ML PbI2 on a Pb(111) electrode by ML-r2SCAN+rVV10 => unrelaxed work of adhesion 0.25 J/m²
ML InSe on a Ti(11-20) electrode by ML-r2SCAN+rVV10 => unrelaxed work of adhesion 5.72 J/m²